Estimates from a network trained on simulations for known or invented materials (not simulated directly).

When orthorhombic Sr4BaO5 (space group Immm, #71) is calculated with ML-r²SCAN and r²SCAN+rVV10, the ε_∞ is 3.6. When a-Ge24Sb10Se58Te8 is calculated with ML-r²SCAN+rVV10 (remark: a learned potential made the glass), the mass density (ρ) is 4.6 g cm⁻³. When a (310) slab of cubic Mg7CdSe8 (space group F-43m, #216) (from the bulk band edges) is calculated with ML-DFT-HSE06, the ionization potential (IP) is 6.7 eV. When a H interstitial defect in orthorhombic W3Bi2O12 (space group Pca2_1, #29) is calculated with an ML model of the study of a defect (r²SCAN, against HSE06's band edges) (remark: further charges may be stable), the formation energy of the defect with the Fermi level at mid-gap, under growth conditions that favour it is -0.3 eV. When platinum (111) on top of MoN-terminated molybdenum mononitride (11−20) (δ-MoN type) is calculated with ML-r²SCAN+rVV10 (remark: this method failed a lab check), the ideal work of separation (W_sep) is 3.8 J/m2. When orthorhombic W2Pt3Os5Al6 (space group Cmcm, #63) is calculated with ML-DFT-r2SCAN, the estimated band gap is 0.0 eV. When a film of orthorhombic chromium monoboride (010) on orthorhombic rhodium(III) sulfide (100) is calculated with ML-r²SCAN+rVV10 (remark: this method failed a lab check), the separation work is 3.2 J/m2. When monoclinic Hf7YGe8O28 (space group C2, #5) is calculated with ML-DFT-HSE06, the estimated band gap is 2.8 eV. We ran ML-DFT-r2SCAN on tetragonal NbKTeO6 (space group P-4m2, #115) and found that its shear modulus G is 71 GPa. When a Si atom occupying a S lattice site in monoclinic Zn2P2S6 (space group C2/m, #12) (under the most favorable growth conditions for the defect) is calculated with ML-r²SCAN+rVV10 with HSE06 band edges (remark: further charges may be stable), the midgap formation energy is 3.1 eV. When Ni vacancy (V_{Ni}) diffusion in orthorhombic Ni2TeO3Br2 (space group Pccn, #56) (ion charge: 2, path: the easiest) is calculated with ML-r²SCAN+rVV10 on a learned potential's paths, the migration barrier is 1.1 eV. When pyrite-type ZnF2 is calculated with ML-GW (G0W0@r²SCAN), the estimated band gap is 7.8 eV.